Estimates, from a fitted model

# ML-estimated hardness [GPa]; ML-estimated compression modulus [gigapascals]
CuNi2Se3 (space group Pnma) | 1.84 88
Ti0.9Zr0.1B2 | 26.0 248
V2.29Cr0.3Ti0.123P0.287O5 | 11.3 159
GaLiCa2Ge2 (space group Pnma, orthorhombic) | 4.09 51
LiSi10 (space group Im-3, cubic) | 8.7 86
C0.92N0.08 | 36.8 116
TmS6 (space group Pm-3m, cubic) | 1.56 20.5
BiSc2Rb7O8 | 2.21 37.1